At the ML-DFT (r2SCAN) level, Hf12N13 (space group P31m) shows a bulk modulus B of 259 GPa.
At the ML-DFT (r2SCAN) level, TiCu2Au2 (space group C2/m) shows a bulk modulus B of 164 GPa.